MgPt2Si2 (P-3m1), (01-11) surface / ML-RPBE / CO adsorption energy (RPBE): -0.56 eV